{"formula": "RbY2Ti2O5Se2", "sg": "#123", "xc": "ML-r²SCAN", "E_f [eV/atom]": -2.98}